Approximate values from a learned model

With ML-r2SCAN+U, we obtain for trigonal AgCaInF6 (silver calcium indium fluoride) (space group P-31c) (absolute temperature 300 K) a κ_lat without phonon-isotope scattering of 1.09 W/mK.

With ML-r2SCAN+U, we obtain for monoclinic CeTa3O9 (cerium tantalum oxide) (space group C2/m) (absolute temperature 300 K) a κ_lat without phonon-isotope scattering of 5.7 W/mK.

Calculations on CdBeS2 (space group I-42d) (temperature: 300) with ML-r2SCAN+rVV10 yield a direction-averaged phonon thermal conductivity of the isotopically pure crystal at 300 K from the Boltzmann transport equation with r2SCAN of 9.5 W/mK.

Calculations on monoclinic C2H3Cl3 (space group P21/c) (absolute temperature 300 K) with ML-r2SCAN+rVV10 yield a κ_lat without phonon-isotope scattering of 0.95 W/mK.

With ML-r2SCAN, we obtain for TiO(NO3)2 (space group I212121) (at 300 K) a κ_lat without phonon-isotope scattering of 1.38 W/mK.

Calculations on Y4Mg5Si3Ag6Te20 (space group Cc) with ML-r2SCAN yield a direction-averaged phonon thermal conductivity of the isotopically pure crystal at 300 K from the Boltzmann transport equation with r2SCAN of 0.41 W/mK.

Calculations on rhombohedral HgInAsSe (space group R3m) with ML-r2SCAN yield a direction-averaged phonon thermal conductivity of the isotopically pure crystal at 300 K from the Boltzmann transport equation with r2SCAN of 1.72 W/mK.

With ML-r2SCAN+rVV10, we obtain for ZnBi2S4 (space group I-42d) a direction-averaged phonon thermal conductivity of the isotopically pure crystal at 300 K from the Boltzmann transport equation with r2SCAN of 1.21 W/mK.

With ML-r2SCAN, we obtain for hexagonal KNd3SiS7 (space group P63) (absolute temperature 300 K) a κ_lat without phonon-isotope scattering of 2.06 W/mK.

With ML-r2SCAN+U, we obtain for orthorhombic Sr3Fe2TiO8 (strontium iron titanium oxide) (space group Pbcn) (absolute temperature 300 K) a κ_lat without phonon-isotope scattering of 2.61 W/mK.

Calculations on SrMnP2S8 (space group P-3) (at 300 K) with ML-r2SCAN yield a κ_lat without phonon-isotope scattering of 0.90 W/mK.

With ML-r2SCAN, we obtain for GdBi2O4I (space group P4/mmm) (at 300 K) a κ_lat without phonon-isotope scattering of 5.7 W/mK.